compound, symmetry, case, functional, remark, result
Gd3Si5–ZnS (001) interface, -, -, ML-r2SCAN with HSE06 band edges, this method failed a lab check; 4f levels left out, electron barrier 0.98 eV
FrCuCoS2, P21/m, "(20-1)-oriented surface, from the bulk band edges", ML-HSE06, -, ionization potential 4.27 eV
CsCu2VTe4, Ama2, "paired Cu-on-V and V-on-Cu antisites, charge: 0", ML-r2SCAN+rVV10, -, energy to exchange two nearby atoms 1.85 eV
Mg14SnSb, P-6m2, -, ML-r2SCAN, -, shear modulus 17.7 GPa
CuZn (110) on Ta2Si (112), -, -, ML-r2SCAN+rVV10, this method failed a lab check, work of separation 3.34 J/m²
KZnHP2O7, P-1, -, ML-r2SCAN, -, hole mass 7.1 m_e
Te(AsO4)Ag, Cmcm, -, ML-r2SCAN+U, without LO-TO splitting, highest zone-center phonon 859 cm-1
a-HfSiO4 with a NiRu metal gate, -, -, ML-r2SCAN, a learned potential made the glass, unrelaxed work of separation 1.04 J/m²
BaTi4O9, Pmmn, -, ML-r2SCAN, -, mean lattice thermal conductivity with one isotope of each element at 300 K by the Boltzmann equation in r2SCAN 2.46 W/(m K)
V5Ag4Ga, P4/mmm, -, ML-r2SCAN, -, bulk modulus 111 GPa
1L MoS2 supported on TaN (100), -, -, ML-r2SCAN+rVV10 with HSE06 band edges, this method failed a lab check, electron barrier 0.38 eV
In0.3125Ga0.6875As/Hg0.3125Mg0.6875S on InP(001), -, -, ML-HSE06+SOC, this method failed a lab check, electron barrier from the first layer into the second 0.30 eV
Ti23.3Hf10O66.7 glass, -, -, ML-r2SCAN, a learned potential made the glass, static dielectric constant 26.6
Co6Pt2Si, Cmcm, -, ML-r2SCAN, -, formation energy -0.14 eV/atom
Pd23ZnSb12Te12, R3, -, ML-r2SCAN, -, bulk modulus 102 GPa
Fddd Ag2SO4(001) on P-3m1 Ge2As2Te5(0001), -, -, ML-r2SCAN+rVV10 with HSE06 band edges, -, valence offset (film less substrate) -1.46 eV
Er5Ge3C, P63/mcm, (0001)-oriented surface, ML-r2SCAN, -, work function 2.59 eV
SiGe (Ge content 96.875%)/CdS heterojunction (substrate: Ge(001)), -, -, ML-HSE06+SOC, this method failed a lab check, electron barrier from the first layer into the second -0.50 eV
orthorhombic Nb3B4 (001) on an orthorhombic BaSiO3 (001) substrate, -, -, ML-r2SCAN+rVV10 with HSE06 band edges, this method failed a lab check, electron barrier 0.84 eV
non-crystalline iron-zirconium (81 at.% Fe and 19 at.% Zr), -, -, ML-r2SCAN, a learned potential made the glass, density 7.46 g/cm³
cubic Ti3AlN (110) on a tetragonal ZnSiAs2 (110) substrate, -, -, ML-r2SCAN+rVV10 with HSE06 band edges, this method failed a lab check, electron barrier 1.06 eV
S2Ge2AsP3, C2, "O_{P}, in the growth limit that most favours this defect", ML-r2SCAN with HSE06 band edges, further charges may be stable, formation energy with Fermi level in mid gap 1.83 eV
a-Y0.7Zr0.3O1.65/1L MoTe2 interface, -, -, ML-r2SCAN with hybrid band edges, a learned potential made the glass; this method failed a lab check, electron barrier 2.64 eV
cubic SrF2 (110)/hexagonal MnTe (10-10), -, -, ML-r2SCAN+rVV10, this method failed a lab check, work of separation 0.21 J/m²